| Compound | Symmetry | Method | Maximum plasma frequency [eV] |
|---|---|---|---|
| tetragonal Zr₄TiPd₃ | P4/mmm, tetragonal | ML-r²SCAN | 4.0 |